| Compound | Symmetry | System | Theory | Remark | Result |
|---|---|---|---|---|---|
| P4/mmm CuAu(110) on P4/nmm BaHBr(001) | - | - | ML-r2SCAN+rVV10 | this method failed a lab check | work of separation per unit area 0.52 J m-2 |
| FO₄PbRu | C2/m, monoclinic | - | ML-r2SCAN meta-GGA | - | electron effective mass 2.03 m0 |
| Ba8Ti3Ta4O24 | P3m1 | - | ML-r2SCAN meta-GGA | - | electron effective mass 1.73 m0 |
| amorphous 38.9B₂O₃-43.1SiO₂-18.1ZnO (mol%) | - | - | ML-r2SCAN+rVV10 | a learned potential made the glass | dens. 2.33 g/cm^3 |
| ReOs/amorphous HfO₂ stack | - | - | ML-r2SCAN meta-GGA | a learned potential made the glass | unrelaxed work of separation 2.42 J m-2 |
| EuGdAlIr | C2/m | - | ML-r2SCAN meta-GGA | - | unscreened plasma frequency 2.24 eV |
| wurtz-stannite CdCu₂S₄Sn | - | single Cu ↔ Cd site swap, charge: 0 | ML-r2SCAN meta-GGA | - | defect formation energy E_form of a closely spaced antisite pair 0.25 eV |
| Cs₂HgS₄Sn | P-1, triclinic | - | ML-r2SCAN meta-GGA | - | isotopically pure average lattice thermal conductivity at 300 K (r2SCAN, BTE) 0.37 W m⁻¹ K⁻¹ |
| Br₃Cl₆Sb₂Tl₃ | P-3m1, trigonal | - | ML-r2SCAN+rVV10 | - | ΔEf -1.02 eV per atom |
| Ge₂Sr₃ | R-3, rhombohedral | strontium interstitial migration, path: the easiest | ML-r2SCAN on a learned potential's paths | - | E_mig 0.32 eV |
| F₆GeK₂ | P-3m1, trigonal | native fluorine interstitial (Fᵢ) | ML-HSE06 hybrid DFT | further charges may be stable | E(+1/0) - E_VBM 1.28 eV |
| C₁₄H₁₀O₅ | P-1, triclinic | hydrogen vacancy (V_{H}) diffusion, ion charge: 3, path: the easiest | ML-r2SCAN on a learned potential's paths | - | E_mig 0.72 eV |